Surrogate-model predictions for known or invented materials (not simulated directly).

We ran ML-RPBE on the orthorhombic Ba3 Ga2 Si2 (001) surface [Immm] and found that its ΔE_OH* (RPBE) is -1.30 eV.